# Surrogate-model predictions for real and hypothetical materials

We ran ML-r2SCAN meta-GGA on TmFe₂Al₂Zn (P4/mmm) (remark: 4f levels left out) and found that its estimated band gap is 0.00 eV. We ran ML-r²SCAN+rVV10 on a neutral hydrogen monovacancy in Sr₂Si₄H₂₀C₅N₂₂O₉ (C2/m) (hydrogen-rich environment) and found that its formation energy is 2.18 eV. We ran ML-HSE06 hybrid DFT on Te₅S₃O₂ (P6₃22) and found that its estimated band gap is 0.84 eV. When SmRhCu (Pnma) is calculated with ML-r2SCAN meta-GGA, the resistivity at 300 K is 30.8 μΩ cm. We ran ML-r2SCAN meta-GGA on Zr₇Sc₄MoIr₈ (Fmm2) and found that its shear modulus is 66 GPa. When a cubic TiC(100)/SiO₂(110) (I4̄2d) junction is calculated with ML-r²SCAN+rVV10 (remark: this method failed a lab check), the work of separation is 1.44 J/m². We ran ML-r²SCAN with HSE06's shift on a-Ti₀.₉B₀.₁OxNy (N/(N+O) = 0.46) (remark: a learned potential made the glass; this method failed a lab check) and found that its estimated Tauc gap is 2.94 eV. We ran ML-r²SCAN+rVV10 on bilayer Cr2Pd3Te5 (remark: this method failed a lab check) and found that its work of separation is 0.507 J/m².